ML-DFT-r2SCAN predicts that CaYbMn2Al8Mo2 (space group #139) has a shear modulus of 72 GPa. ML-r2SCAN+U predicts that NaSnSi2O6 (space group #2) has a bulk modulus of 84 GPa.